Estimates, from a fitted model

For each compound: ML-estimated band gap E_g [eV]; ML-estimated indentation hardness [GPa]; ML-estimated highest optical phonon frequency [THz]; ML-estimated mean atomic volume [Å³]
Cu2GeSe2.71S0.29 | 0.99 2.7 10 21.3
CsLaGeSe4 | 2.54 1.8 8.8 32.1
RbCu2Br3 [Cmcm] | 3.80 0.70 5.9 28.3
ZrAg2Si3S9 | 2.37 2.3 18 21.3
Cs2Ba2(SeO4)3 [#198] | 4.85 1.9 27 18.49
Sr0.97Dy0.03B6 | 1.32 28 38 10.57
AgSP | 1.51 1.9 15 20.1
Ga4GeSe7 | 2.48 3.3 9.1 25.2
Sm1.99Pr0.01O2S | 4.35 6.1 13 17.65
Nb3.76Sb0.24Te12I | 0.41 2.1 7.7 30.3
CdSe0.26S0.74 | 2.19 1.1 8.7 25.8
Ce0.2Y0.8N | 1.27 17 16 14.78
As0.3Sb0.7SeBr | 1.85 0.71 7.6 28.0
Cs2CuI2Cl2 | 1.70 0.8 7.7 37.3
In6Fe3Ag2Se13 (indium iron silver selenide) | 1.18 2.0 7.2 26.1
Tb(CuS)3 | 1.64 2.6 9.8 17.65
CsO3PSe | 3.82 2.2 31 21.4
Cd0.9Mn0.1Ga2Te4 | 1.60 2.0 6.6 31.3
K2Mn3S6 (potassium manganese sulfide) | 1.26 1.6 12 23.2
BaSr3Ni2W2O12 | 3.17 8 26 12.56
Cu2Sn0.49Si0.51S3 | 1.52 3.2 16 18.85
Zr0.93Bi0.07O1.9804 (zirconium bismuth oxide) | 4.71 10 22 11.75
Ce0.9Eu0.1ScO3 (cerium europium scandium oxide) | 3.31 9 20 13.07
Na2CdGeS4 [Pc] | 2.89 1.6 12 24.2
K5Ba2LaBi2Se9 | 1.58 1.2 5.8 32.1
K3.68Cs0.32Nb2S11 (potassium cesium niobium sulfide) | 2.29 1.3 15 26.5
Li0.6Rb1.4PCl6 | 3.24 1.0 14 26.8
CeIn3S5.94Se0.06 | 1.16 2.5 10 22.7
Ba3As1.96P0.04 | 0.85 1.8 5.5 36.4
MnC0.94Eu0.06O3 | 4.17 2.8 44 10.46
EuBiW1.98Mo0.02O9 | 3.70 5.6 29 13.82
Na0.2K0.8Ag2PS4 | 2.91 1.6 16 22.5